Estimated by a model fitted to DFT

{"formula": "beta-Ga2O3", "case": "Ge-on-Ga substitution paired with the K interstitial at nearest-neighbour distance", "xc": "surrogate HSE06", "binding energy with pair and constituents neutral [eV]": -0.17}
{"formula": "cubic Y2O3", "case": "C on O's site next to a vacancy of Y", "xc": "ML-estimated HSE06", "reaction energy gain for C_O(+3) + v_Y(-3) → C_O–v_Y(0) [eV]": 4.7}
{"formula": "rutile GeO2", "case": "H_i interstitial beside substitutional cadmium on the germanium sublattice", "xc": "ML-HSE06", "complex binding energy, Cd_Ge(-1) + H_i(+1) → Cd_Ge–H_i(0) [eV]": 0.95}
{"formula": "2H-WSe2", "sg": "P63/mmc", "case": "N atom occupying a Se site paired with Sn replacing a W atom", "xc": "surrogate HSE06", "complex binding energy, N_Se(0) + Sn_W(-1) → N_Se–Sn_W(-1) [eV]": 0.37}
{"formula": "germanium", "case": "nearest-neighbour pair of the Ga-on-Ge substitution and one Fe atom in an interstitial position", "xc": "estimated HSE06", "neutral binding energy [eV]": 0.95}
{"formula": "Hf0.5Zr0.5O2 in hafnia's polar orthorhombic form, with Hf and Zr in alternate (001) planes", "case": "substitutional Li on the Zr site and a single C atom replacing O on neighbouring sites", "xc": "ML-HSE06", "association energy for C_O(+6) + Li_Zr(-1) → C_O–Li_Zr(+5) [eV]": 3.84}
{"formula": "zircon-type ZrSiO4", "case": "vacancy left by a missing Si atom with one Mg atom in place of a host Si atom as its nearest neighbour", "xc": "ML-estimated HSE06", "binding energy of the pair in charge state -1 [eV]": 1.25}
{"formula": "cuprite Cu2O", "case": "As on O's site next to I on O's site", "xc": "estimated HSE06", "binding energy (positive if they attract) (As_O(-1) + I_O(+1) → As_O–I_O(0)) [eV]": 0.55}